According to ML-r2SCAN on a learned potential's paths, As vacancy migration in VAs₄ (C2/c, #15) (path: the easiest) has a migration energy of 0.46 eV.
At the ML-r2SCAN on a learned potential's paths level, O vacancy migration in YAl₃O₆ (Ia3̄, #206) (ion charge: -2, path: the easiest) shows a migration energy of 0.75 eV.
According to ML-r2SCAN on a learned potential's paths, Ag migration by the interstitial mechanism in Ag2ZnGeS4 (I-4) (charge: 1, path: the easiest) has a migration energy of 0.11 eV.
At the ML-r2SCAN on a learned potential's paths level, Li migration by the interstitial mechanism in Li2N2 (P63/mmc) (charge: 1, path: the easiest) shows a migration energy of 0.37 eV.
According to ML-r2SCAN on a learned potential's paths, Mn migration by the vacancy mechanism in Na5MnOF5 (R3m) (charge: 2, path: the easiest) has a migration energy of 1.16 eV.
At the ML-r2SCAN+rVV10 on a learned potential's paths level, Cd vacancy migration in cadmium sulphide (P3₂21, #154) (ion charge: 2, path: the easiest) shows a migration energy of 0.56 eV.
At the ML-HSE06 on a learned potential's paths level, Laᵢ migration in La₃ScO₆ (R3̄, #148) (ion charge: 3, path: the easiest) shows a migration energy of 1.15 eV.
At the ML-r2SCAN+rVV10 on a learned potential's paths level, Sr vacancy migration in ordered Sr₂Al₂Se₁.₅S₃.₅ (P1, #1) (ion charge: 2, path: the easiest) shows a migration energy of 0.98 eV.
At the ML-r2SCAN on a learned potential's paths level, As vacancy migration in MnCoAs₂ (Pnnm, #58) (path: the easiest) shows a migration energy of 1.01 eV.
At the ML-HSE06 on a learned potential's paths level, Zrᵢ migration in Zr₂Ir₂BiAs (Pm, #6) (ion charge: 1, path: the easiest) shows a migration energy of 1.51 eV.
According to ML-r2SCAN on a learned potential's paths, Sᵢ migration in Hf₂S₃ (Cmcm, #63) (path: the easiest) has a migration energy of 0.96 eV.
According to ML-r2SCAN on a learned potential's paths, N vacancy migration in Mg₃Ti₂V₃N₆ (Pm3̄m, #221) (path: the easiest) has a migration energy of 2.90 eV.
According to ML-r2SCAN+rVV10 on a learned potential's paths, Agᵢ migration in silver indium sulfide (I4̄2d, #122) (ion charge: 1, path: the easiest) has a migration energy of 0.04 eV.
At the ML-r2SCAN on a learned potential's paths level, Co migration by the interstitial mechanism in NiCo2Si2 (I4/mmm) (path: the easiest) shows a migration energy of 0.88 eV.
According to ML-r2SCAN on a learned potential's paths, Mg vacancy migration in MgTiN₂ (Pna2₁, #33) (ion charge: 2, path: the easiest) has a migration energy of 1.10 eV.
At the ML-r2SCAN on a learned potential's paths level, B vacancy migration in hafnium diboride (I4₁/amd, #141) (path: the easiest) shows a migration energy of 1.76 eV.
At the ML-r2SCAN+rVV10 on a learned potential's paths level, Ge migration by the vacancy mechanism in Mg4GeS5 (R-3m) (charge: 1, path: the easiest) shows a migration energy of 1.39 eV.
According to ML-r2SCAN on a learned potential's paths, Se vacancy migration in Ta₃Se₄ (R3̄, #148) (path: the easiest) has a migration energy of 2.19 eV.
At the ML-r2SCAN on a learned potential's paths level, Coᵢ migration in cobalt(II) selenide (P4₂/m, #84) (ion charge: 2, path: the easiest) shows a migration energy of 0.56 eV.
According to ML-HSE06 on a learned potential's paths, Caᵢ migration in ordered Sr₁.₂₅Ca₃.₇₅Sb₃F (I4/mcm, #140) (ion charge: 2, path: the easiest) has a migration energy of 0.67 eV.
At the ML-r2SCAN on a learned potential's paths level, Laᵢ migration in lanthanum (I4/mmm, #139) (path: the easiest) shows a migration energy of 0.02 eV.
According to ML-r2SCAN+rVV10 on a learned potential's paths, Seᵢ migration in ordered ZnTe₀.₁₂₅Se₀.₈₇₅ (P4̄m2, #115) (path: the easiest) has a migration energy of 0.39 eV.
At the ML-HSE06 on a learned potential's paths level, Oᵢ migration in Ra₃Y₂O₆ (I4/mmm, #139) (ion charge: -2, path: the easiest) shows a migration energy of 1.15 eV.
According to ML-HSE06 on a learned potential's paths, Bi vacancy migration in bismuth niobate (I4₁/a, #88) (ion charge: 3, path: the easiest) has a migration energy of 2.61 eV.
According to ML-r2SCAN+rVV10 on a learned potential's paths, Sc vacancy migration in TlScS₂ (P6₃/mmc, #194) (ion charge: 2, path: the easiest) has a migration energy of 1.75 eV.
According to ML-r2SCAN on a learned potential's paths, U vacancy migration in Na₃Mg₂US₆ (C2/m, #12) (ion charge: 1, path: the easiest) has a migration energy of 2.26 eV.
At the ML-r2SCAN on a learned potential's paths level, Eu vacancy migration in Eu₂IrPtZn₆ (Fm3̄m, #225) (path: the easiest) shows a migration energy of 1.57 eV.
According to ML-HSE06 on a learned potential's paths, La vacancy migration in La₃BO₆ (Ia3̄, #206) (ion charge: 3, path: the easiest) has a migration energy of 1.77 eV.
At the ML-r2SCAN on a learned potential's paths level, Mg migration by the vacancy mechanism in MgPa2O6 (Pbcn) (charge: 2, path: the easiest) shows a migration energy of 1.71 eV.
At the ML-r2SCAN on a learned potential's paths level, Se migration by the vacancy mechanism in Ti2TaSe4 (Cmcm) (path: the easiest) shows a migration energy of 1.49 eV.
According to ML-HSE06 on a learned potential's paths, Al vacancy migration in Al₃BP₄ (P4̄3m, #215) (ion charge: 2, path: the easiest) has a migration energy of 1.70 eV.
At the ML-r2SCAN+rVV10 on a learned potential's paths level, Asᵢ migration in Li₂CeAs₂ (P3̄m1, #164) (path: the easiest) shows a migration energy of 0.77 eV.